- LaAgSn [P6<sub>3</sub>/mmc, No. 194]: ML-r²SCAN largest phonon band gap 8 cm-1